A machine-learned model estimated all of the following values to approximate the stated functional; they are not calculations or measurements. Some random noise has been added.

Based on ML-estimated HSE06, the pairing energy (isolated neutral defects minus neutral pair, positive if bound) for the 1NN complex of the B-on-Ga substitution with Pt substituting for Ga in zinc-blende GaSb is estimated at about 0.0 eV.
For the association energy (energy released on pairing, with all species neutral) for SiO2 (P3221) containing Te at a site normally held by O and the Pt_Si substitutional defect as nearest neighbours, the ML-estimated HSE06 value is about 2.90 eV.
Method: ML-estimated HSE06; property: pair binding energy (neutral charge states, negative if unbound); structure: a pair of adjacent defects in cubic BN comprising Se on the N sublattice and an interstitial Al atom; value: -1.0 eV.
The ML-estimated HSE06 functional places the defect-defect binding energy for the 1NN complex of interstitial N with Ga on the Al sublattice in α-Al2O3 (remark: all defects neutral) at 0.9 eV.
The ML-estimated HSE06 data give the defect binding energy (pair and separate parts all uncharged, positive means bound) for AlAs containing Se at a site normally held by As and Bi on the As sublattice as nearest neighbours as 0.3 eV.
The pair dissociation energy (energy needed to split the neutral pair into isolated neutral defects) for interstitial Cr paired with Ti at an interstitial site at nearest-neighbour distance in α-Al2O3, according to ML-estimated HSE06, is about 0.70 eV.
For a vacancy left by a missing P atom immediately neighbouring one N atom in place of a host P atom in InP, the binding energy (drop in energy from two distant neutral defects to one neutral pair) at the ML-estimated HSE06 level of theory is 0.6 eV.
For an extra Cr atom between lattice sites in the first coordination shell of the Ag_B substitutional defect in BAs, the binding energy (neutral pair relative to its separate neutral parts, positive if bound) expected from ML-estimated HSE06 is 2.4 eV.
